Estimates, from a fitted model

SrBiCl5 has an ML-estimated energy gap of 3.06 electron-volts.

Tl2S3 (dithallium trisulfide) has an ML-estimated energy gap of 1.67 electron-volts.

Li2CoC4O8 has an ML-estimated energy gap of 3.82 electron-volts.

InAs0.18Sb0.82 has an ML-estimated energy gap of 0.27 electron-volts.